ML-r2SCAN meta-GGA predicts that hexagonal Zr2HfP2 (P63/mmc, No. 194) has a ρ(300 K) of 34.1 μΩ-cm. ML-r²SCAN with hybrid band edges gives amorphous Si0.7La0.3O1.13N0.48/SiGe3 (remark: a learned potential made the glass; this method failed a lab check) an electron tunneling barrier of 2.81 eV. ML-r²SCAN+rVV10 predicts that orthorhombic SrAu2PdSe4 (C2221, No. 20) has a shear elastic modulus of 11.5 GPa. ML-r²SCAN with hybrid band edges gives amorphous Zr0.9Sc0.1S1.19N0.51/SiGe (remark: a learned potential made the glass; this method failed a lab check) an electron tunneling barrier of 0.79 eV. ML-DD-RSH-CAM gives a niobium-site vacancy in monoclinic NbCl5 (P21/c, No. 14) (remark: further charges may be stable) an acceptor level (0/−1) above E_v of 2.50 eV. ML-r2SCAN meta-GGA predicts that Sc4Ga4CoIr3Rh4 (Pmmm) has a shear elastic modulus of 89 GPa. ML-r²SCAN+U+rVV10 gives In3Cu4(CuH)·2H2O (Cc) a bulk modulus of 61 GPa. an ML model of a dielectric-dependent hybrid + SOC predicts that AgSbO3/CaHfO3, coherently strained to (001)-oriented KNbO3 (remark: this method failed a lab check) has a CBO (CaHfO3 relative to AgSbO3) of 3.95 eV. ML-r2SCAN meta-GGA gives weberite-type Cd2Sb2O7 an electron band mass of 0.222 m₀. ML-r²SCAN+rVV10 predicts that tetragonal Ga2AsSe4 (100) (P4/nnc, No. 126) has an E_vac − E_VBM of 6.07 eV. ML-r2SCAN meta-GGA gives orthorhombic La2TiRe3Si7Au12 (010) (Cmc21, No. 36) a surface energy γ of 0.96 J/m2. ML-r²SCAN+rVV10 predicts that the (10-12) surface of MgGe2S2 (P-3m1) has a surface energy γ of 0.76 J/m2.